These calculated values have been blurred a little, so none is exact.

In approximate HSE06, the interfacial segregation energy relative to bulk In0.5Ga0.5P associated with Cd replacing Al, Ga or In at the interface of In0.5Al0.5P grown on (001) In0.5Ga0.5P (1.55 x 10^14 cm^-2) is 0.0 eV.
In the approximate r2SCAN with HSE06 band edges description of crystalline NbC on top of amorphous HfO2 (remark: a learned potential made the glass; doubtful), the Schottky barrier height for holes is 3.9 eV.
Estimated interfacial segregation energy relative to bulk Al0.5Ga0.5As for Cd_Al or Cd_Ga at the Al0.5Ga0.5As/GaAs(001) interface (1.56 x 10^14 cm^-2) (approximate r2SCAN): about -0.1 eV.
Estimated E_bind for Cl(C)• + P(C)• ⇌ (Cl(C)–P(C))•• (> 0 is attractive) for Cl on C's site next to P on C's site in 4H-SiC (P63mc) (approximate HSE06): -0.5 eV.
The approximate HSE06 ε(2+/0) − Ev for F on O's site next to F on O's site in cubic Y2O3 (Ia-3) is about 4.02 eV.
Within the approximate r2SCAN approximation, the ΔE (substituting for Ge in Ge atomic layer 7, with respect to the main interfacial site) for the GaAs/Ge(001) heterojunction with In replacing an interfacial Ge atom (1.55 x 10^14 cm^-2) takes the value 0.59 eV.
With approximate r2SCAN (Ansatz, on VASP's structure, spin orbit: False), the ΔE_seg (bulk reference) for the Sn dopant occupying Si site 1 in layer 2 of an amorphous Ti0.50(Si,Ge)0.50 contact to Si0.5Ge0.5 (2 Ge and 2 Si nearest neighbors, sample 9) is about 0.07 eV.
Checked the approximate HSE06 migration energy (Em) parallel to [0 0 1] for migration of the Ru interstitial in orthorhombic disilicon dinitride oxide (singly positive, unpaired electrons: 3) and got 0.49 eV.
For the barrier to long-range migration in three dimensions for Sn migration by the interstitial mechanism in Al2O3 (R-3c, corundum, charge 0) (remark: In r2SCAN a form with the displaced host atom further from the guest, or the host further rearranged, lies up to 0.4 eV below the lowest compact form), the approximate HSE06 value is about 2.19 eV.
